Properties predicted by machine learning for materials that may not exist (not calculations)

ML-r²SCAN run on Ba3InTi2O9 in No. 164 finished: formation energy = -2.97 eV/atom
an ML model of a learned potential run on amorphous As75Mg18Ta7 oxide finished: density = 3.84 g/cm³
ML-r²SCAN+U run on Rb3Mg2ZnFe2F15 in No. 2 finished: hole mass = 23.6 m_e
ML-GGA-PBEsol run on Fe3InGe2 in No. 191 finished: resistivity at 300 K = 59 μΩ cm
ML-r²SCAN with hybrid band edges run on Si0.8Al0.2O1.38N0.35/GaN (remark: a learned potential made the glass; this method failed a lab check) finished: electron barrier = 3.53 eV
ML-r²SCAN run on Er5Si3/Si(111), with segregated Ir finished: interface energy = -0.12 J/m²
ML-r²SCAN+rVV10 with HSE06 band edges run on monolayer ZrSe2 contacted by Ir(111) (remark: this method failed a lab check) finished: electron barrier = 0.47 eV
ML-r²SCAN run on Co15Cu3Mo2Ru4 in No. 111, (001)-oriented surface finished: adsorption energy of H2O by r2SCAN = -0.59 eV
ML-r²SCAN+rVV10 run on B1 NdTe(100) deposited on orthorhombic NiSi(001) (remark: this method failed a lab check) finished: work of separation = 1.76 J/m²
ML-r²SCAN run on BeO2K2 in No. 216 (remark: without LO-TO splitting) finished: highest zone-center phonon = 983 cm-1
ML-r²SCAN+rVV10 run on In6Cu2O in No. 14, (10-1)-oriented surface finished: surface energy = 0.68 J/m2
ML-r²SCAN with HSE06 band edges run on Pd3B/Ge(001) (remark: this method failed a lab check) finished: electron barrier = 0.62 eV